Estimated by a model fitted to DFT

{"formula": "Pm-3n V3Sn(100) on Pm-3m LaB6(111)", "xc": "ML-estimated r2SCAN+rVV10", "interfacial work of separation [J m-2]": 2.65}